Task: estimate the ML-DFT-r2SCAN result for amorphous Si63Al33P4 oxide (remark: a learned potential made the glass).
Answer: low-frequency dielectric constant 4.69

Q: What does ML-r2SCAN+rVV10 give for Ta(110) on SrHfO3(001) (orthorhombic perovskite structure) (remark: this method failed a lab check)?
A: The interfacial work of separation is 2.15 J/m².

Task: estimate the ML-DFT-HSE06 result for intermetallic FrCsCuAg (C2/m).
Answer: predicted E_gap 0.00 eV

Q: What does ML-DFT-r2SCAN give for Ti2InSb (titanium indium antimonide) (R3)?
A: The intraband plasma energy at the r2SCAN level is 1.94 eV.

Task: estimate the ML-r2SCAN and r2SCAN+rVV10 result for Al2Te2S (Imm2).
Answer: ε(0) 8.7

Task: estimate the ML-DFT-r2SCAN result for intermetallic Ni2HfGa (Fm-3m).
Answer: room-temperature resistivity 62 μΩ·cm

Task: estimate the ML-DFT-r2SCAN result for intermetallic MoAu6Ti (P4/mmm).
Answer: predicted E_gap 0.00 eV

Q: What does ML-r2SCAN+rVV10 give for KDySe2 (potassium dysprosium selenide) (P4/mmm)?
A: The hole mass is 0.67 m_e.

Task: estimate the ML-r2SCAN+rVV10 result for cerium tritelluride (CeTe3) (R-3m).
Answer: compression modulus 33.5 GPa

Q: What does ML-DFT-r2SCAN give for the largely disordered Ca–amorphous Al2O3 interface, with 7 O/nm² at the interface (remark: a learned potential made the glass)?
A: The unrelaxed Wad is 2.54 J/m².

Q: What does an ML model of a dielectric-dependent hybrid+SOC give for Ba0.5Pb0.5HfO3/PbZrO3 on K0.5Ag0.5Ta0.25Sb0.75O3(001) (remark: this method failed a lab check)?
A: The CBO (PbZrO3 − Ba0.5Pb0.5HfO3) is -0.40 eV.

Task: estimate the ML-DFT-r2SCAN result for MgZn3TeS3 (P3m1) (at 300 K).
Answer: phonon thermal conductivity of the isotopically pure crystal 12.6 W/mK

Task: estimate the ML-r2SCAN+rVV10 result for Cu2ZnSiS4(010) on a Zr3GeO8(103) substrate (remark: this method failed a lab check).
Answer: interfacial work of separation 0.87 J/m²

Task: estimate the ML-DFT-r2SCAN result for Sr2SiAg2HgTe4Se4 (P21/m).
Answer: average electron effective mass 0.34 m_e

Task: estimate the ML-r2SCAN+rVV10 result for R-3m NaHoS2(10-14) on R3m BaTiO3(11-20) (remark: this method failed a lab check).
Answer: interfacial work of separation 0.92 J/m²

Task: estimate the ML-DFT-r2SCAN result for intermetallic MgZrNi10 (Cmmm).
Answer: predicted E_gap 0.00 eV

Task: estimate the ML-DFT-r2SCAN result for the (01-12) surface plane of Ni4IrO6 (nickel iridium oxide) (R-3c).
Answer: surface formation energy 1.28 J/m²

Task: estimate the ML-HSE06+SOC result for an InSb0.1875As0.8125/InP heterostructure, (110) orientation, at the in-plane lattice constant of GaSb (remark: this method failed a lab check).
Answer: VBO (InAs0.8125Sb0.1875 − InP) 0.49 eV

Task: estimate the ML-DFT-r2SCAN result for amorphous Zr35Sr24Y20Ga21 oxide (remark: a learned potential made the glass).
Answer: low-frequency dielectric constant 16.9

Task: estimate the ML-r2SCAN+rVV10 with HSE06 band edges result for CoAl(110) on YAlO3(001) (orthorhombic perovskite structure).
Answer: barrier height ΦBn 3.39 eV

Task: estimate the ML-r2SCAN+rVV10 result for Tl(0001) on top of WO2(100) (remark: this method failed a lab check).
Answer: interfacial work of separation 0.85 J/m²

Task: estimate the ML-DFT-r2SCAN result for Al3In3Sn2Au4 (P63/mmc).
Answer: formation energy -0.24 eV/atom

Task: estimate the ML-DFT-r2SCAN result for intermetallic BaZn3Al3(10-1) surface (P21/m).
Answer: surface formation energy 0.77 J/m²

Task: estimate the ML-DFT-r2SCAN result for Y2Be2O5 (C2/c) (at 300 K).
Answer: phonon thermal conductivity of the isotopically pure crystal 3.23 W/mK